Every entry in this file is a machine-learned estimate of what the listed functional would return, not a calculated or measured result. Some random noise has been added.

What does ML-hybrid DFT (HSE06) give for the interstitial detachment energy (cost of moving the added interstitial far from the cluster, all species neutral) of the complex formed when an extra B atom between lattice sites joins the InV complex in germanium? 4.7 eV.
As for the fluorine-carbon pair (F_i–C_In) in bixbyite diindium trioxide (Ia-3, #206), the binding energy of the complex (positive means attraction) for neutral defects with ML-hybrid DFT (HSE06) comes out at about 1.65 eV.
Within the ML-hybrid DFT (HSE06) approximation, the binding energy Eb (neutral defects, energy cost of separating the pair) for a H–Ba defect pair (H(Ge)–Ba(Si)) in zinc-blende Si0.5Ge0.5 (ordered alloy structure) takes the value 3.3 eV.
The short answer is that the ML-r²SCAN+rVV10 work of separation for TiO2-terminated SrTiO3(001) covered first with an amount of Mg equivalent to 0.85 ML and then with Ta(110) (remark: this method failed a lab check: a work of adhesion's change between two substrates) is 1.78 J m-2.
Method: ML-hybrid DFT (HSE06); property: attachment energy (one extra neutral interstitial joining a neutral cluster, positive if bound); structure: the vacancy-centred Zn2V cluster in Si-I after capturing an extra Na atom between lattice sites; value: 2.6 eV.
